ML-r²SCAN gives a (001) slab of iron nickel boride Fe3Ni3B2 in P2_1, No. 4 a work function of 4.75 eV.